Machine-learning estimates for possibly hypothetical materials (not simulated directly).

1. BiSc2O5 (P1): ML-DFT-r2SCAN ε_s 23.1